Estimates, from a fitted model

Columns: ML-estimated bandgap [eV]; ML-estimated bulk modulus [GPa]; ML-estimated Young modulus [gigapascals]
CuGa$_{0.23}$In$_{0.77}$Te$_2$: 1.06 44.3 54
Ga(InS$_2$)$_3$: 2.55 46.2 54
MnP2Cd2: 1.04 62 80
SnFe$_2$Se$_3$: 0.46 38.9 62
Na$_6$Tl$_3$Sb$_5$As$_6$S$_{26}$: 1.94 20.7 27.6
Pb$_3$P$_{1.5}$Sb$_{0.5}$S$_8$: 2.16 28.6 34.8
V$_2$Ga$_4$Se$_{11}$: 1.35 28.3 39.7
Cd$_3$As$_{1.42}$P$_{0.58}$ (P4$_2$/nmc, no. 137): 0.17 58 57
Cd$_{0.9}$Zn$_{0.1}$Se: 1.78 54 45.2
CsSnCl0.64Br2.36: 2.03 17.6 23.0
Sb$_{0.01}$Bi$_{1.99}$Te$_2$Se: 0.26 39.1 48.2
Pb$_{0.97}$Ba$_{0.03}$VO$_3$: 1.67 61 97
ZnC$_8$O$_6$F$_4$: 4.14 13.4 18.7
CaCu$_{0.02}$Ag$_{0.98}$As: 0.52 69 96
Ga$_4$SiSb$_2$Te: 0.98 59 79
Cs$_2$TeS$_4$: 2.26 13.7 19.2
Cs$_{0.99}$K$_{0.01}$Ga$_2$AgSe$_4$: 1.96 27.1 33.4
La$_3$Y$_{0.5}$Al$_{4.5}$O$_{12}$: 6.23 173 229
Ba$_4$Si$_3$I$_2$S$_9$: 3.57 30.1 36.6
Co$_2$P$_3$BO$_{12}$: 3.49 68 120
InAg(WS4)2: 1.64 34.9 44.1
NaIn$_3$O$_{4.5}$S$_{0.5}$ (Pbam, no. 55): 3.01 122 135
As$_2$Se$_2$O$_9$: 4.41 46.0 79
BaBe$_{1.92}$Sr$_{0.08}$B$_2$O$_6$: 7.02 74 100